Output of a DFT surrogate for materials that may not exist.

With ML-RPBE, we obtain for the (010) surface of InRh5Sb6 (Pmc21) a C adsorption energy (RPBE) of 3.8 eV.
Calculations on a (101) slab of eta carbide (Fe2C) with ML-r2SCAN yield an adsorption energy E_ads of O at the r2SCAN level of 0.0 eV.
Calculations on a (110) slab of Al5 Co4 Pt1 (P4/mmm) with ML-RPBE yield a H adsorption energy (RPBE) of -0.5 eV.
With ML-RPBE, we obtain for a (121) slab of Pu1 S3 V1 (Pnma) an O adsorption energy (RPBE) of -0.1 eV.
Calculations on a (111) slab of YbV31C31H (C2/m) with ML-RPBE yield a C adsorption energy (RPBE) of 2.2 eV.
Calculations on a (001) slab of Ge5 Ti3 V3 (C2/m) with ML-RPBE yield a H adsorption energy (RPBE) of -0.6 eV.
With an ML model of the study of adsorption in HSE06 (starting from r²SCAN's structures), we obtain for a (001) slab of N3 O1 V3 (I-4) a HSE06 adsorption energy of H of -0.4 eV.
Calculations on the (010) surface of Lu2Pd2Hg (Cmmm) with ML-r2SCAN yield an adsorption energy E_ads of H at the r2SCAN level of -0.6 eV.
With an ML model of the study of adsorption in HSE06 (starting from r²SCAN+rVV10's structures), we obtain for a (001) slab of Ga2 Pb2 S5 (Pbca) a HSE06 adsorption energy of S of 0.9 eV.
With ML-RPBE, we obtain for a (001) slab of La6 Ti5 U1 (Immm) a H adsorption energy (RPBE) of -0.7 eV.
With an ML model of the study of adsorption in HSE06+D4 (starting from r²SCAN's structures), we obtain for a (0001) slab of Sc13 Ti3 Zn7 Zr3 (P-3m1) a HSE06+D4 adsorption energy of hydrogen of -1.3 eV.
Calculations on a (11-21) slab of Au1 La1 Pt1 (P-62m) with an ML model of the study of adsorption in HSE06+D4 (starting from r²SCAN's structures) yield a HSE06+D4 adsorption energy of hydrogen of -0.5 eV.
With ML-r2SCAN, we obtain for a (010) slab of C3 Ca8 Ge12 Si1 (P2/c) a r²SCAN adsorption energy of CO of -0.8 eV.
With an ML model of the study of adsorption in HSE06 (starting from r²SCAN's structures), we obtain for a (100) slab of Al1 C1 Y3 (Pm-3m) a HSE06 adsorption energy of H of -1.2 eV.
Calculations on a (100) slab of O12 Ru6 Sr1 (P4/n) with ML-RPBE yield a H adsorption energy (RPBE) of -0.8 eV.
With ML-r2SCAN, we obtain for the (111) surface of Nb2V7Zn3AuN4 (Pmm2) a r²SCAN adsorption energy of CH3 of -0.3 eV.
With ML-r2SCAN, we obtain for a (311) slab of Y2Ti2O7 (yttrium dititanate) (Fd-3m) an adsorption energy E_ads of Cl at the r2SCAN level of -0.8 eV.
With an ML model of the study of adsorption in HSE06 (starting from r²SCAN's structures), we obtain for a (01-18) slab of ordered Li2Se0.8S0.2 (R-3m) a HSE06 adsorption energy of OH of 1.0 eV.
Calculations on a (210) slab of C4 Ga2 Sn1 Zn1 (Pmn2_1) with ML-RPBE yield a RPBE adsorption energy of CO of -0.7 eV.
Calculations on a (130) slab of C4 Ga1 Nb6 (Cmcm) with ML-r2SCAN yield an adsorption energy E_ads of H at the r2SCAN level of -1.2 eV.
With an ML model of the study of adsorption in HSE06+D4 (starting from r²SCAN+rVV10's structures), we obtain for the (101) surface of Zr3CoRh2 (Cmmm) a HSE06+D4 adsorption energy of sulfur of -3.4 eV.
With ML-BEEF-vdW, on RPBE's structures, we obtain for a (010) slab of Rh1 Y2 (P-1) an E_ads of OOH (BEEF-vdW) of 1.0 eV.
With ML-RPBE, we obtain for a (010) slab of Ge1 Sn1 Sr1 (Cmcm) a RPBE adsorption energy of NH2 of -0.1 eV.
With an ML model of the study of adsorption in HSE06 (starting from r²SCAN+rVV10's structures), we obtain for the (10-10) surface of Sc2As3Si (P63/mmc) a HSE06 adsorption energy of O of -0.8 eV.
With ML-RPBE, we obtain for the (130) surface of V3Ti (Cmcm) a RPBE adsorption energy of OH of -2.0 eV.
With ML-RPBE, we obtain for a (100) slab of Pt2 Rh1 W1 (I-4m2) a N adsorption energy (RPBE) of -0.7 eV.
Calculations on a (0001) slab of C5 Hf1 W4 (P6_3/mmc) with ML-RPBE yield a N adsorption energy (RPBE) of -0.9 eV.
Calculations on a (100) slab of Al1 Pd2 Sc1 (Fm-3m) with an ML model of the study of adsorption in HSE06 (starting from r²SCAN's structures) yield a HSE06 adsorption energy of CO of -1.4 eV.
Calculations on a (112) slab of Hf1 S1 Ti1 (I4/mmm) with ML-RPBE yield a C adsorption energy (RPBE) of 0.6 eV.
With ML-RPBE, we obtain for a (12-1) slab of As1 Fe1 Rh1 (P2_1/m) a H adsorption energy (RPBE) of -0.4 eV.
Calculations on the (0001) surface of PdGa6Ge2 (P-62m) with an ML model of the study of adsorption in HSE06 (starting from r²SCAN+rVV10's structures) yield a HSE06 adsorption energy of CO of -0.2 eV.
With ML-BEEF-vdW, on RPBE's structures, we obtain for a (201) slab of Bi1 C4 Y3 (Cmmm) a BEEF-vdW oxygen adsorption energy E_ads of -1.3 eV.